Values estimated by a neural network for real and hypothetical materials (not calculations)

At the ML-DFT-r2SCAN level, the Pt<sub>5</sub>Ga<sub>3</sub>–β-Ga<sub>2</sub>O<sub>3</sub>(001) interface shows an interfacial energy γ of 1.17 J m-2.
According to ML-DFT-r2SCAN, Ba3 Hf3 O13 Si2 (P-62m) has a K<sub>0</sub> of 128 GPa.
According to ML-RPBE, a (110)-oriented Ca1 Cu1 In3 surface (I4mm) has a N adsorption energy (RPBE) of 0.44 eV.
At the ML-DFT-r2SCAN level, B1 Nb1 O8 Pa1 Y1 (P3m1) shows an optical dielectric constant of 4.76.
At the ML-PBEsol+U, on the structure from r²SCAN level, Ca1 Fe7 Li2 Mn1 Se12 (P-1) shows an optical dielectric constant of 10.1.
At the ML-DFT-r2SCAN level, the Ba–Pd antisite pair in Ba1 Pd5 (P6/mmm) (charge: 0) shows a formation energy of a pair of neighbouring anti-site defects of 3.53 eV.
According to ML-HSE06 + spin-orbit coupling, Ge/Al0.25Ga0.75As0.375P0.625 on GaAs(001) (remark: this method failed a lab check) has a conduction band offset ΔE<sub>c</sub> (positive if lower in Ge) of 0.09 eV.
At the ML-r²SCAN with HSE06's shift level, glassy Al<sub>0.52</sub>Sc<sub>0.35</sub>Si<sub>0.13</sub>O<sub>0.626</sub>N<sub>0.626</sub> (remark: a learned potential made the glass; this method failed a lab check) shows a predicted Tauc gap energy E<sub>T</sub> of 4.13 eV.